Neither calculated nor measured, every value below is a machine-learned model's estimate of what the named method would find. Some random noise has been added.

What does ML-r2SCAN give for the dopant segregation energy (positive if the dopant prefers the semiconductor interior to every interface site) of the Ni interstitial at the plane of contact between Ru (hcp) and Si(111) (remark: an idealized interface)? -1.8 eV.
The work of separation for an interface holding N at 2/3 monolayer coverage between Sb(0001) and MnP-type NiSi(011) (remark: not checked against measurements), according to ML-r2SCAN, is 0.86 J/m².
For the Bi-on-Si substitution placed at the SrSi-on-Si(110) interface (remark: an idealized interface), the ML-r2SCAN interface segregation energy is -1.4 eV.
With exchange and correlation described by ML-r2SCAN, the dopant segregation energy (positive if the dopant prefers the semiconductor interior to every interface site) for an extra Zr atom between lattice sites in the interfacial region of HfGe/Si(110) (remark: an idealized interface) is about -3.0 eV.
At the ML-HSE06 level, the vacancy-dopant cluster binding energy (amount by which the neutral cluster lies below all its isolated neutral parts) for a vacancy decorated with one Sb and three Be on adjacent substitutional sites in silicon is about 6.61 eV.
The ML-r2SCAN value of the impurity-modified work of separation for the Cu(111)-on-SrO-ended SrTiO3(001) (cubic perovskite structure) interface carrying an amount of H equivalent to 0.60 ML (remark: not checked against measurements) is 0.5 J/m2.
Density functional theory with ML-r2SCAN puts the segregation energy per dopant atom for Hf5Ge3 on SiGe(110) with one Li atom in an interstitial position at the interface (remark: an idealized interface) at -0.6 eV.
For substitutional N on the O site directly beside one Au atom in place of a host Sn atom in rutile SnO2, we find the ML-HSE06 pair binding strength (energy by which the neutral pair lies below its separate neutral constituents) to be 1.26 eV.
If you need the relaxed work of separation (cost per unit area of detaching the film, with the impurity on the more favourable face) for the Zn(0001)/B-ended W2B(001) (CuAl2 structure) stack with a sheet density of 2.2e14 F atoms per cm² between the layers (remark: this method has passed no lab check, and failed one on pairs that react), ML-r2SCAN+rVV10 gives 1.70 J/m².
